Task: estimate the ML-r2SCAN result for a (0 1 0)-oriented surface of FeTl2LiF6 (P-1).
Answer: ionization potential (IP) 6.10 eV

Task: estimate the ML-r2SCAN result for the (001) surface of Cd3SiP2S2 (P-4m2).
Answer: ionization potential (IP) 5.11 eV

Q: What does ML-r2SCAN give for a (1 0 1)-oriented surface of LiAsGeO4 (Imma)?
A: The ionization potential (IP) is 5.40 eV.

Task: estimate the ML-r2SCAN+rVV10 result for a (0 1 0)-oriented surface of aluminum oxyiodide (AlOI) (Pca21).
Answer: ionization potential (IP) 6.04 eV

Task: estimate the ML-r2SCAN+rVV10 result for the (100) surface of Y2Ag3BiS6 (C2/m).
Answer: ionization potential (IP) 5.16 eV

Task: estimate the ML-r2SCAN+U+rVV10 result for the (100) surface of BaYNiO4 (Pnma).
Answer: ionization potential (IP) 4.28 eV

Task: estimate the ML-r2SCAN+rVV10 result for the (101) surface of K2PaUS6 (P4/mmm).
Answer: ionization potential (IP) 5.16 eV

Q: What does ML-r2SCAN give for a (1 0 3)-oriented surface of ScLuSeO2 (I41/amd)?
A: The ionization potential (IP) is 4.79 eV.

Q: What does ML-r2SCAN give for a (1 2 0)-oriented surface of TiMgN2 (Cm)?
A: The ionization potential (IP) is 4.48 eV.

Q: What does ML-r2SCAN+rVV10 give for a (0001)-oriented surface of IrLa3Si6O18 (P3)?
A: The ionization potential (IP) is 4.33 eV.

Task: estimate the ML-r2SCAN+rVV10 result for a (21-31)-oriented surface of Ga3ScTe6 (P-31c).
Answer: ionization potential (IP) 5.48 eV

Task: estimate the ML-r2SCAN result for a (0 0 1)-oriented surface of strontium hafnate (SrHfO3) (P4mm).
Answer: ionization potential (IP) 4.70 eV

Task: estimate the ML-r2SCAN+rVV10 result for a (1 0 -1)-oriented surface of SnAu2MgS4 (P2).
Answer: ionization potential (IP) 6.17 eV

Q: What does ML-r2SCAN give for a (0 1 0)-oriented surface of zinc hexafluorogermanate (ZnGeF6) (Cc)?
A: The ionization potential (IP) is 10.08 eV.

Task: estimate the ML-r2SCAN+rVV10 result for the (012) surface of Ga2SbAs (Pmc21).
Answer: ionization potential (IP) 4.89 eV

Task: estimate the ML-r2SCAN+D4 result for a (1 0 0)-oriented surface of MoWS4 (Pmma).
Answer: ionization potential (IP) 5.60 eV